Surrogate-model predictions

| Crystal | Method | Remark | Work of separation [J m⁻²] |
|---|---|---|---|
| Ta2B(101)/TiN(100) interface | ML-estimated r²SCAN+rVV10 | - | 3.53 |
| HoTl(110)/CsICl2(10-11) interface | ML-estimated r²SCAN+rVV10 | this method failed a lab check: work of separation | 2.11 |